| crystal | symmetry | case | method | remark | result |
|---|---|---|---|---|---|
| interface between rhodium(111) and Sn-terminated calcium stannate (010) (orthorhombic perovskite type) | - | - | ML-r²SCAN+rVV10 with HSE06 band edges | - | electron barrier 1.71 eV |
| Sc2RhSn6 | Cmmm | - | ML-r2SCAN | - | plasma frequency 4.23 eV |
| Mg2TiGeO6 | P4/mmm | (101) surface | ML-r2SCAN | - | ionization potential 6.74 eV |
| Sc2CrAsO7 | Cmcm | - | ML-r²SCAN+rVV10 | - | bulk modulus 215 GPa |
| (010) TeO2(OH)2 surface | Cmce | from the bulk band edges | ML-r²SCAN+rVV10 | - | ionization potential 7.91 eV |
| GaAs0.125Sb0.875/Si0.09375Ge0.90625 on InAs0.25P0.75(001) | - | - | ML-HSE06 + SOC | this method failed a lab check | hole barrier from the first layer into the second 0.00 eV |
| Se-As-Ga-S-Ge glass (12 at.% As, 11 at.% Ga, 10 at.% S and 9 at.% Ge, balance Se) | - | - | an ML model of a learned potential | - | density 4.09 g/cm³ |
| amorphous Mn52Y28Te20 oxide | - | - | ML-r²SCAN+rVV10 | a learned potential made the glass | formation energy -2.22 eV/atom |